Estimated by a model fitted to DFT

The Y_Ga substitutional defect and one Zn atom in place of a host Ga atom on neighbouring sites in wurtzite GaN was studied in ML-predicted HSE06, where its binding energy with the Fermi level at the valence band's top equals 0.12 eV.
The complex formed by the vanadium interstitial and the H interstitial in Si-I was studied in ML-HSE06, where its pairing energy for EF at the CBM (> 0 is attractive) equals 1.69 eV.
Within ML-predicted HSE06, Hf on In's site next to La on In's site in bixbyite In2O3 [Ia-3] is found to have an equilibrium binding energy at the conduction band's bottom of 0.12 eV.
O on the Si sublattice and S substituting for O on neighbouring sites in quartz (SiO2) [P3221] was studied in ML-predicted HSE06, where its pair binding energy for a Fermi level at mid-gap equals 3.11 eV.
The nearest-neighbour configuration of the Al-on-Zr substitution and the Si-on-Zr substitution in monoclinic ZrO2 was studied in surrogate HSE06, where its neutral complex dissociation energy equals 0.79 eV.
A nearest-neighbor pair of interstitial K and a K atom occupying a Ga site in zinc-blende GaSb [F-43m] was studied in ML-estimated HSE06, where its binding energy evaluated at mid-gap equals 0.66 eV.
Within ML-HSE06, a complex of Cl in place of one C atom and an O_C substitution in diamond (C) is found to have a binding energy of the pair in charge state +1 of 6.03 eV.
A complex of a V_Si vacancy and a sodium atom at an interstitial site in beta-Si3N4 [P63/m] was studied in ML-estimated HSE06, where its E_B (neutral) equals 6.2 eV.